amorphous Si67Ga20Na7C6 oxide by ML-DFT-r2SCAN (remark: a learned potential made the glass) → static k value 5.01
melt-quenched amorphous 81SiO₂·19GeO₂ by ML-DFT-r2SCAN (remark: a learned potential made the glass) → static k value 4.09
melt-quenched amorphous 25Ga₂O₃·46.2SiO₂·15WO₃·13.7ZnO by ML-DFT-r2SCAN (remark: a learned potential made the glass) → static k value 7.26
melt-quenched amorphous 75Ga₂O₃·17.3Al₂O₃·7.7SnO₂ by ML-DFT-r2SCAN (remark: a learned potential made the glass) → static k value 10.9
amorphous P58Mg42 oxide by ML-DFT-r2SCAN (remark: a learned potential made the glass) → static k value 5.87
amorphous Sn46Zr28Zn15Si11 oxide by ML-DFT-r2SCAN (remark: a learned potential made the glass) → static k value 15.3
amorphous Hf58Zn27Al15 oxide by ML-DFT-r2SCAN (remark: a learned potential made the glass) → static k value 16.6
a-Ga₃₄.₄Al₁₂.₁O₂₁.₄N₃₂.₁ by ML-DFT-r2SCAN (remark: a learned potential made the glass) → static k value 11.7